Ta18Nb2AlW3 in Pm-3
functional: ML-r²SCAN
reflectivity (450 nm): 55 %

Ir2PdPt in Pmmm
functional: ML-r²SCAN
elastic modulus (E): 338 GPa